ML-r2SCAN gives a (310)-oriented surface of cubic Hf3Al2N (space group P4_132) a surface energy of 2.11 J/m2.
ML-HSE06 predicts that monoclinic InAl2O4F (space group C2/m) has an estimated band gap of 4.88 eV.